Machine-learning estimates, not calculations

Within ML-r2SCAN+rVV10, Fm-3m Rh2P(110) on P-6m2 TaN(10-10) is found to have a work of separation of 2.1 J/m². Within ML-r2SCAN+rVV10, BeO (10-10) [P6<sub>3</sub>mc] covered by MoSi<sub>2</sub> (110) [I4/mmm] (remark: this method failed a lab check: work of separation) is found to have a work of separation of 1.3 J/m². TaNi<sub>3</sub> (010) [Pmmn] covered by RuB<sub>2</sub> (110) [Pmmn] was studied in ML-r2SCAN+rVV10, where its work of separation equals 4.5 J/m². TbHg (110) [Pm-3m] covered by Hf<sub>2</sub>Si (211) [I4/mcm] was studied in ML-r2SCAN+rVV10, where its work of separation equals 2.6 J/m². Within ML-r2SCAN+rVV10, Ir (111) [Fm-3m] covered by TiAl<sub>3</sub> (001) [I4/mmm] is found to have a work of separation of 5.3 J/m². Within ML-r2SCAN+rVV10, Im-3m Fe(100) on Im-3m Li(100) is found to have a work of separation of 2.2 J/m². Within ML-r2SCAN+rVV10, Ba(110) on HfSiO4(100) (zircon structure) (remark: this method failed a lab check: a work of adhesion's change between two substrates) is found to have a work of separation of 0.9 J/m². Within ML-r2SCAN+rVV10, Ag<sub>2</sub>O (100) [Pn-3m] covered by SrCl<sub>2</sub> (110) [Fm-3m] is found to have a work of separation of 1 J/m². Within ML-r2SCAN+rVV10, ZnSiAs<sub>2</sub> (110) [I-42d] covered by KLaS<sub>2</sub> (10-11) [R-3m] is found to have a work of separation of 0.3 J/m². Cs<sub>2</sub>P<sub>3</sub> (001) [Fmmm] covered by LaPb<sub>3</sub> (110) [Pm-3m] was studied in ML-r2SCAN+rVV10 (remark: this method failed a lab check: work of separation), where its work of separation equals 0.3 J/m². La (100) [Fm-3m] covered by TiAl (001) [P4/mmm] was studied in ML-r2SCAN+rVV10, where its work of separation equals 2.5 J/m². Tl (0001) bonded to C49-type TiSi<sub>2</sub> (010) was studied in ML-r2SCAN+rVV10 (remark: this method has passed no lab check, and failed one on pairs that react), where its work of separation equals 1.3 J/m². Within ML-r2SCAN+rVV10, ScAl<sub>3</sub>C<sub>3</sub> (0001) [P6<sub>3</sub>/mmc] covered by Ge (111) [Fd-3m] is found to have a work of separation of 1.8 J/m². Within ML-r2SCAN+rVV10, KHgF<sub>3</sub> (110) [Pm-3m] covered by BeSe (110) [F-43m] is found to have a work of separation of 2 J/m². Ti (0001) bonded to tetragonal zirconia-type HfO<sub>2</sub> (101) was studied in ML-r2SCAN+rVV10 (remark: this method failed a lab check: a work of adhesion's change between two substrates), where its work of separation equals 2.7 J/m². Within ML-r2SCAN+rVV10, BaO (100) [Fm-3m] covered by LaGa<sub>2</sub> (10-12) [P6/mmm] (remark: this method failed a lab check: work of separation) is found to have a work of separation of 1 J/m². Within ML-r2SCAN+rVV10, Pm-3m ScAl3(110) on P63/mmc Os(10-11) is found to have a work of separation of 4.4 J/m². Within ML-r2SCAN+rVV10, MgB<sub>2</sub> (10-10) [P6/mmm] covered by FeNi<sub>3</sub> (110) [Pm-3m] is found to have a work of separation of 5.9 J/m². LiCl (100) [Fm-3m] covered by Pd<sub>7</sub>Se<sub>2</sub> (001) [P2<sub>1</sub>/c] was studied in ML-r2SCAN+rVV10 (remark: this method failed a lab check: work of separation), where its work of separation equals 0.4 J/m². Within ML-r2SCAN+rVV10, Sb<sub>2</sub>Te<sub>2</sub>Se (0001) [R-3m] covered by Cs<sub>2</sub>SnCl<sub>6</sub> (111) [Fm-3m] is found to have a work of separation of 0.2 J/m². Within ML-r2SCAN+rVV10, Hf<sub>2</sub>S (0001) [P6<sub>3</sub>/mmc] covered by Ag<sub>2</sub>F (10-10) [P-3m1] is found to have a work of separation of 4.2 J/m². TiS<sub>3</sub> (001) [P2<sub>1</sub>/m] covered by SrH<sub>2</sub> (011) [Pnma] was studied in ML-r2SCAN+rVV10, where its work of separation equals 0.5 J/m². Within ML-r2SCAN+rVV10, R-3m KSmS2(10-14) on Pnma Sb2Se3(101) is found to have a work of separation of 0.4 J/m². Within ML-r2SCAN+rVV10, Hf<sub>5</sub>Ge<sub>3</sub> (0001) [P6<sub>3</sub>/mcm] covered by W<sub>2</sub>C (101) [Pbcn] is found to have a work of separation of 4.6 J/m².